Surrogate-model predictions

Crystal & Symmetry & System & Theory & Remark & Result \\
\hline
m-hafnium(IV) oxide & - & molybdenum dopant on a hafnium site complexed with a magnesium dopant on a hafnium site & ML-predicted HSE06 & shallow levels aren't counted & (2-/3-) CTL below the CBM 0.65 eV \\
beta-gallium sesquioxide & - & phosphorus dopant on a gallium site complexed with a magnesium dopant on a gallium site & surrogate HSE06 & - & binding energy for Mg_Ga⁻ + P_Ga²⁺ ⇌ (Mg_Ga–P_Ga)⁺ (positive means attraction) 0.99 eV \\
hafnon (hafnium(IV) silicate) & - & silicon monovacancy complexed with a zirconium dopant on a silicon site & ML-predicted HSE06 & - & binding energy for Zr_Si⁰ + V_Si⁻ ⇌ (Zr_Si–V_Si)⁻ (positive means attraction) 0.76 eV \\
indium gallium zinc oxide & No. 10 & manganese dopant on a gallium site complexed with a gallium-on-zinc antisite defect, an ordered alloy & ML-predicted HSE06 & shallow levels aren't counted & (2+/+) CTL above the VBM 0.73 eV \\
SiC & F-43m & Y migration by the vacancy mechanism, 3C, on Si's site, paired with a vacancy of Si, charge 0 & surrogate HSE06 & - & migration barrier 5.64 eV \\
boron nitride & No. 216 & interstitial lithium complexed with interstitial chromium & ML-predicted HSE06 & - & binding energy for Cr_i⁰ + Li_i⁺ ⇌ (Cr_i–Li_i)⁺ (positive means attraction) 1.14 eV \\
wurtzite gallium mononitride & - & yttrium dopant on a gallium site complexed with a phosphorus dopant on a nitrogen site & ML-predicted HSE06 & shallow levels aren't counted & (4+/+) CTL above the VBM 0.13 eV \\
cuprite (red copper oxide) & - & interstitial cobalt complexed with a strontium dopant on a copper site & ML-predicted HSE06 & - & binding energy for Fermi level in the middle of the gap (positive means attraction) -0.21 eV \\